RbKCoO3 (space group P2_1/m) was studied in ML-HSE06 hybrid DFT, where its ion-clamped dielectric constant equals 3.31.